Machine-learning estimates for materials that may not exist (not first-principles results):

When the (100) surface of CuGeTeO6 [P42nm] is calculated with ML-r2SCAN meta-GGA, the ionization potential is 7.63 eV.